Estimates, from a fitted model

# ML-estimated energy gap [eV]; ML-estimated thermal conductivity λ [W/(cm K)]
Zr1.86AgS3.9Se0.1 is 1.58 0.015
TbH₂NO₅ is 4.56 0.015
RbScTe₂O₆ is 3.92 0.014
GaLa₃H₂SeO₁₀ is 4.47 0.016
Al₁.₈H₄O₉Pr₀.₂Si₂ is 7.66 0.036
MoAg₂S₄ (molybdenum silver sulfide) [I4̄2m, no. 121] is 1.78 0.014
Ga0.1Cu3.9O6H6Cl2 is 2.70 0.030
Rb₄HgAs₂ (rubidium mercury arsenide) is 1.19 0.009
Li₁.₉₉Te₀.₉₉Se₀.₀₁ is 3.15 0.048
Rb4P2S4O3 is 4.17 0.0072
Ag₂Ge₀.₁₅Sn₀.₈₅Se₃ [Cmc2₁, no. 36] is 0.86 0.0030
Cs1.75Rb0.25PdBr6 is 1.53 0.0059
CaLi₂SnS₄ (calcium lithium tin sulfide) is 2.99 0.023
SrMgNiAs₂ (strontium magnesium nickel arsenide) [Cmc2₁, no. 36] is 0.62 0.09
NaTi₂F₇ (sodium titanium fluoride) is 5.14 0.023
GaSb₂S₄ is 1.85 0.012
SrRu0.8Ir0.2O3 is 0.39 0.021
EuGdAgS₃ (europium gadolinium silver sulfide) is 1.96 0.011
Pb0.9Sr0.1Te is 0.44 0.013
Li₂SnTe₀.₉Mo₀.₁O₆ is 3.62 0.047
Cu0.65Al0.2767Ga0.3382Ge0.375S2 is 2.38 0.017
NdFe₄N₁₂ (neodymium iron nitride) [Im3̄, no. 204] is 1.33 0.077
Cs₂NaEuF₆ (cesium sodium europium fluoride) is 4.79 0.016
Li₂Ba₃Sb₅S₆F₁₅ is 3.25 0.008